None of the values below was calculated or measured; each is a machine-learned estimate of what the named method would yield. Some random noise has been added.

We report the ML-estimated r2SCAN+rVV10 relaxed film-substrate work of separation for Sb(0001) on KMgF3(110) (cubic perovskite structure) with an amount of Ti equivalent to 0.75 ML between them (remark: this method failed a lab check: a work of adhesion's change between two substrates) as 0.4 J/m².
Checked the ML-estimated r2SCAN relaxed work of separation (impurity left on the energetically preferred surface) for a film of Pt3Sn(111) on O-ended delafossite-type PdCoO2(0001) with 9.0 atoms/nm² of Al at the interface (remark: not checked against measurements) and got about 3.7 J/m².
Density functional theory with ML-estimated r2SCAN+rVV10 puts the work of adhesion (energy per area to part the interface into relaxed surfaces, leaving the impurity where the energy is lower) for the Sr(111)/anti-CdI2-type Ta2C(01-11) interface with 1.1e15 Cr atoms per square centimetre (remark: this method has passed no lab check, and failed one on pairs that react) at 2.12 J/m².
For a system consisting of the AgMg(110)-on-CuAl2-type W2B(101) interface carrying 0.44 ML of F (remark: this method has passed no lab check, and failed one on pairs that react), the ML-estimated r2SCAN+rVV10 relaxed work of separation (impurity left on the energetically preferred surface) is 1.5 J/m2.
What does ML-estimated r2SCAN give for the work of separation (relaxed separated slabs minus the joined interface, per unit area, with the impurity on its preferred side) of an overlayer of In(101) on MoSi-ended A15-type Mo3Si(001) with B impurities at 1.1e15 cm⁻² at the buried interface (remark: not checked against measurements)? about 1.2 J/m2.
If ML-estimated r2SCAN is used for Pd(001) on SrMoO3(110) (cubic perovskite structure) with an amount of Cl equivalent to 1/2 ML between them (remark: not checked against measurements), the resulting impurity-modified work of separation is about 0.42 J/m2.
The separation energy per unit area (after relaxation, impurity kept on the side that minimizes the energy) for the Pt(001)/Sr-ended orthorhombic perovskite-type SrHfO3(101) interface after the addition of a sheet density of 9.0e14 O atoms per cm² (remark: this method failed a lab check: a work of adhesion's change between two substrates), according to ML-estimated r2SCAN+rVV10, is about 1.6 J/m2.
